crystal  symmetry  method  remark  result
O₄TiVZn  P4₁22  ML-DFT (r2SCAN)  -  compression modulus 184 GPa
AsNSnZn  Cc  ML-DFT (r2SCAN)  -  electronic dielectric constant 12
amorphous Si₃₆Se₄₇Te₁₇  -  ML-r2SCAN+rVV10  a learned potential made the glass  E 15 GPa
BiScO3/Sr0.5Pb0.5Hf0.5Ti0.5O3 on LaGa0.25In0.75O3(001)  -  an ML model of a dielectric-dependent hybrid + spin-orbit coupling  this method failed a lab check  electron barrier from BiScO₃ into Sr₀.₅Pb₀.₅Hf₀.₅Ti₀.₅O₃ 0.1 eV
Y2CrCo2Ge4Ir9  P1  ML-DFT (r2SCAN)  -  bulk resistivity at room temperature 100 μΩ·cm
amorphous 52.2SiO₂-17.8Al₂O₃-20.4TiO₂-9.6Y₂O₃ (mol%)  -  ML-DFT (r2SCAN)  a learned potential made the glass  form. energy -3.1 eV atom⁻¹
Cl₆K₂LiSb(10-2) slab  P2₁/c  ML-DFT (r2SCAN)  -  E_surf 0.2 J m⁻²
I41/amd YSi2(101) on P63/mmc BaAgSb(10-12)  -  ML-r2SCAN+rVV10  this method failed a lab check  work of separation W_sep 1.2 J m⁻²